Crystal & Method & Remark & Work of separation [J m-2] \\
\hline
ErAs (100) [Fm$\bar{3}$m] on a SiO$_2$ (10$\bar{1}$1) [P3$_2$21] substrate, coincidence cell 3 & ML-r2SCAN+rVV10 & this method failed a lab check & 1.79 \\
NbO (100) [Pm$\bar{3}$m] on an YInO$_3$ (11$\bar{2}$0) [P6$_3$cm] substrate & ML-r2SCAN+rVV10 & this method failed a lab check & 2.89 \\
Fm-3m ScS(100) on P63/mmc Ru(0001) & ML-r2SCAN+rVV10 & this method failed a lab check & 2.55 \\
TlI (001) [Cmcm] on a HfB$_2$ (0001) [P6/mmm] substrate, coincidence cell 2 & ML-r2SCAN+rVV10 & this method failed a lab check & 1.98 \\
GaP (110) [F$\bar{4}$3m] on a C (111) [Fd$\bar{3}$m] substrate, coincidence cell 2 & ML-r2SCAN+rVV10 & this method failed a lab check & 3.36 \\
IrO$_2$ (100) [P4$_2$/mnm] on a NbAs$_2$ (001) [C2/m] substrate & ML-r2SCAN+rVV10 & this method failed a lab check & 3.70 \\
CaF$_2$ (110) [Fm$\bar{3}$m] on a Pt$_6$Si$_5$ (001) [P2$_1$/m] substrate & ML-r2SCAN+rVV10 & this method failed a lab check & 0.88 \\
Al$_2$O$_3$ (0001) [R$\bar{3}$c] on an YOF (0001) [R$\bar{3}$m] substrate & ML-r2SCAN+rVV10 & this method failed a lab check & 0.95 \\
Fm-3m CaF2(111) on R-3m Sb2Te3(0001) & ML-r2SCAN+rVV10 & this method failed a lab check & 0.22 \\
TiSi$_2$ (010) [Cmcm] on a TiO$_2$ (101) [I4$_1$/amd] substrate & ML-r2SCAN+rVV10 & this method failed a lab check & 1.72 \\
GaSb (110) [F$\bar{4}$3m] on a CoPt (101) [P4/mmm] substrate & ML-r2SCAN+rVV10 & this method failed a lab check & 2.13 \\
CsS (010) [Immm] on a CuBSe$_2$ (110) [I$\bar{4}$2d] substrate & ML-r2SCAN+rVV10 & this method failed a lab check & 0.43 \\
PtIn$_2$ (111) [Fm$\bar{3}$m] on a GeTe (11$\bar{2}$0) [R3m] substrate & ML-r2SCAN+rVV10 & this method failed a lab check & 0.88 \\
AlF$_3$ (01$\bar{1}$2) [R$\bar{3}$c] on a BaTiO$_3$ (100) [Amm2] substrate, coincidence cell 2 & ML-r2SCAN+rVV10 & this method failed a lab check & 0.87 \\
NiSi$_2$ (110) [Fm$\bar{3}$m] on a Li$_3$NbO$_4$ (110) [I$\bar{4}$3m] substrate & ML-r2SCAN+rVV10 & this method failed a lab check & 0.67 \\
Ti$_2$C (110) [Fd$\bar{3}$m] on a K$_2$S (111) [Fm$\bar{3}$m] substrate & ML-r2SCAN+rVV10 & this method failed a lab check & 1.06 \\
I41/a SrZnF4(001) on Fm-3m CrN(100) & ML-r2SCAN+rVV10 & this method failed a lab check & 1.36 \\
NdOBr (001) [P4/nmm] on an Al$_2$O$_3$ (11$\bar{2}$3) [R$\bar{3}$c] substrate, coincidence cell 2 & ML-r2SCAN+rVV10 & this method failed a lab check & 0.47 \\
CuAu$_3$ (100) [Pm$\bar{3}$m] on a PbTe (111) [Fm$\bar{3}$m] substrate & ML-r2SCAN+rVV10 & this method failed a lab check & 1.14 \\
rhombohedral BaSnF6(01-12)/TiO2(101) (P42/mnm) & ML-r2SCAN+rVV10 & this method failed a lab check & 1.05 \\
P3221 SiO2(10-10) on P63/mmc Ti(0001) & ML-r2SCAN+rVV10 & this method failed a lab check & 4.22 \\
Co (10$\bar{1}$1) [P6$_3$/mmc] on an InAs (110) [F$\bar{4}$3m] substrate & ML-r2SCAN+rVV10 & this method failed a lab check & 2.12 \\
Pm-3m RuAl(100) on R-3c Al2O3(0001) & ML-r2SCAN+rVV10 & this method failed a lab check & 2.25 \\
Im-3m W(110) on P63/mcm Mn5Ge3(0001) & ML-r2SCAN+rVV10 & this method failed a lab check & 3.79 \\